Rough figures, taken from calculations and perturbed at random

Compound	Symmetry	Case	Functional	Remark	Result
WSe$_2$	P6$_3$/mmc	diffusion of the $\mathrm{N_{Se}}$-$\mathrm{V_{Se}}$ complex, bulk 2H, singly negative	approximate r²SCAN	-	(0 0 1) in-plane migration barrier 2.87 eV
La$_2$O$_3$	P-3m1	diffusion of interstitial gold, hexagonal, singly positive	approximate HSE	-	(0 0 1) in-plane migration barrier 0.57 eV
Al2O3	C2/m	Mg migration by the interstitial mechanism, θ-phase, charge +2	approximate r²SCAN	-	energy barrier for migration along [0 1 0] 0.32 eV
SnO	P4/nmm	diffusion of interstitial chromium, tetragonal, singly positive, unpaired electrons: 3	approximate r²SCAN	If the spin changes on the way, to 5 unpaired electrons, the barrier in r2SCAN could be as low as 1.24 eV; If the spin changes on the way, to 5 unpaired electrons, the barrier in HSE06 could be as low as 1.06 eV	(0 0 1) in-plane migration barrier 1.81 eV
Si	-	diffusion of the $\mathrm{Bi_{Si}}$-$\mathrm{V_{Si}}$ complex, singly positive	approximate HSE	r2SCAN's barrier changed by -0.30 eV from the smaller supercell to the larger, so it may not be converged in the cell's size; In r2SCAN, at the lowest form, the triplet lies only +0.11 eV from the closed shell before it relaxes, and it has a path only in the smaller cell	energy barrier for three-dimensional migration 1.69 eV
SiC	F-43m	diffusion of interstitial molybdenum, 3C, singly positive, unpaired electrons: 1	approximate r²SCAN	-	energy barrier for three-dimensional migration 1.32 eV
LaAlO3	R-3c	Ga migration by the interstitial mechanism, rhombohedral, charge +3	approximate HSE	-	energy barrier for migration along [1 2 -1] 0.21 eV
Ru	-	diffusion of the $\mathrm{Sn_{Ru}}$-$\mathrm{V_{Ru}}$ complex	approximate r²SCAN	-	energy barrier for migration in at least the [1 0 0] direction 2.41 eV
Y$_2$O$_3$	Ia-3	diffusion of interstitial tantalum, bixbyite, net charge +5	approximate r²SCAN	r2SCAN's barrier changed by -0.42 eV from the smaller supercell to the larger, so it may not be converged in the cell's size; In r2SCAN a form with the displaced host atom further from the guest, or the host further rearranged, lies up to 0.8 eV below the lowest compact form	energy barrier for three-dimensional migration 1.53 eV
Sc2O3	Ia-3	Ni migration by the interstitial mechanism, bixbyite, charge 0	approximate r²SCAN	-	energy barrier for three-dimensional migration 0.76 eV
ZnS	F-43m	diffusion of interstitial molybdenum, zinc-blende, net charge 0	approximate r²SCAN	At the highest saddle the closed shell isn't the lowest electronic state; If the spin changes on the way, to 4 unpaired electrons, the barrier in r2SCAN could be as low as 0.73 eV; If the spin changes on the way, to 4 unpaired electrons, the barrier in HSE06 could be as low as 0.77 eV; If the spin changes on the way, to 2 unpaired electrons, the barrier in r2SCAN in the smaller cell could be as low as 1.20 eV	energy barrier for three-dimensional migration 1.75 eV
Rh	-	vacancy-mediated vanadium diffusion on the rhodium sublattice	approximate r²SCAN	-	energy barrier for three-dimensional migration 1.19 eV
GaN	-	diffusion of interstitial chlorine, singly negative	approximate r²SCAN	-	(0 0 1) in-plane migration barrier 1.51 eV
BeO	P6$_3$mc	diffusion of interstitial tungsten, wurtzite, doubly positive, unpaired electrons: 2	approximate HSE	-	(0 0 1) in-plane migration barrier 2.09 eV
ordered Si$_{0.5}$Ge$_{0.5}$	F-43m	diffusion of interstitial helium, ordered zinc-blende, net charge 0	approximate HSE	-	energy barrier for three-dimensional migration 1.06 eV